a Ba3Ga2O6(1 0 3) slab in I4/mmm (from the bulk band edges) was studied in ML-HSE, where its ionization potential (IP) equals 4.43 eV.